Throughout this document, values are a machine-learned model's estimates of what the named functional would produce, not calculations or measurements. Some random noise has been added.

ML-predicted r²SCAN+rVV10 | the Pt (001)-on-SrMoO₄ (112) interface carrying 10.2 atoms/nm² of chromium (remark: this method failed a lab check: a work of adhesion's change between two substrates) | relaxed work of separation (cost per unit area of detaching the film, with the impurity on the more favourable face) | 1.69 J/m2
ML-predicted r²SCAN+rVV10 work of separation after relaxation for CuZn (110) on MgO (110) with 2.7e14 chlorine atoms per square centimetre trapped beneath the film (remark: this method failed a lab check: a work of adhesion's change between two substrates): 1.1 J/m2.
In the ML-predicted DFT-r2SCAN description of RuAl (110) on β-gallia-type Al₂O₃ (100) with 9.2 chlorine atoms per square nanometre between them (remark: not checked against measurements), the relaxed adhesion energy (work per area to split the interface, minimized over which surface keeps the impurity) is 0.12 J/m2.
The short answer is that the ML-predicted DFT-r2SCAN work of separation (relaxed separated slabs minus the joined interface, per unit area, with the impurity on its preferred side) for the TiAl (101)/YF₃ (010) junction incorporating fluorine at a coverage of 0.50 ML (remark: not checked against measurements) is 0.5 J/m2.
For K (110) bonded to Sc-terminated ScB₂ (0001) with zirconium at a dose of 1.2e15 cm^-2 in between (remark: this method has passed no lab check, and failed one on pairs that react), ML-predicted r²SCAN+rVV10 gives the work of adhesion (energy per area to part the interface into relaxed surfaces, leaving the impurity where the energy is lower) as 1.0 J/m2.
Our ML-predicted DFT-r2SCAN estimate of the interfacial work of separation (both surfaces relaxed, impurity retained by the one that binds it more strongly) for Ta₃N₅ (110) coated with Mo (110), with 4.4 hydrogen atoms per square nanometre at the boundary (remark: not checked against measurements) is 1.8 J/m2.
Estimated work of separation for an overlayer of Ag (001) on ZrN (001) with sulfur at an areal density of 12.4 nm^-2 at the buried interface (remark: this method has passed no lab check, and failed one on pairs that react) (ML-predicted r²SCAN+rVV10): 1.22 J/m2.
Note on Ru (0001) in contact with rutile-type TiO₂ (110) across an interface containing fluorine at 13.1 atoms per nm² (remark: not checked against measurements): relaxed separation energy per unit area with ML-predicted DFT-r2SCAN is 0.15 J/m2.
Method: ML-predicted DFT-r2SCAN; property: relaxed work of separation (cost per unit area of detaching the film, with the impurity on the more favourable face); structure: the TiAl (101)/baddeleyite-type HfO₂ (1̄11) boundary decorated with hydrogen at a coverage of 2/3 ML (remark: not checked against measurements); value: 0.4 J/m2.
The value we adopt for the ML-predicted r²SCAN+rVV10 relaxed work of separation (impurity left on the energetically preferred surface) of a layer of Mo (110) on a substrate of NbB (010) with 12.0 oxygen atoms per square nanometre sandwiched between them (remark: this method has passed no lab check, and failed one on pairs that react) is 3.8 J/m2.
Method: ML-predicted DFT-r2SCAN; property: relaxed work of separation (impurity left on the energetically preferred surface); structure: the Pt (001)/SrHfO₃ (001) interface after the addition of carbon at an areal density of 10.6 nm^-2 (remark: not checked against measurements); value: 1.5 J/m2.
Modelling Os (0001) bonded to ε-TaN-type TaN (101̄1) with magnesium at a dose of 1.2e15 cm^-2 in between (remark: not checked against measurements) with ML-predicted DFT-r2SCAN, one finds that the impurity-modified work of separation is 2.1 J/m2.
Density functional theory with ML-predicted r²SCAN+rVV10 puts the relaxed work of separation for Sb (0001) on Hf-terminated HfB₂ (0001) with carbon at an areal density of 5.9 nm^-2 where the two meet (remark: this method has passed no lab check, and failed one on pairs that react) at 1.6 J/m2.
In the ML-predicted r²SCAN+rVV10 description of Sn (100)/ε-TaN-type TaN (101̄1) with an amount of manganese equivalent to 1.25 ML between film and substrate (remark: this method has passed no lab check, and failed one on pairs that react), the relaxed work of separation is about 3.7 J/m2.
As for Au (001) on W₂C (101) with 10.6 boron atoms per square nanometre where the two meet (remark: not checked against measurements), the relaxed adhesion energy (work per area to split the interface, minimized over which surface keeps the impurity) with ML-predicted DFT-r2SCAN comes out at 1.4 J/m2.
For the Co (0001)/CaF₂ (111) stack with 1/4 ML of hydrogen between the layers (remark: not checked against measurements), ML-predicted DFT-r2SCAN gives the work of separation after relaxation as about 0.4 J/m2.
